Surrogate-model predictions (not simulated directly):

At the ML-DFT (r2SCAN) level, Pd4InGe [Pnma] shows a resistivity times mean free path along worst axis of 19.8 ×10⁻¹⁶ Ω m².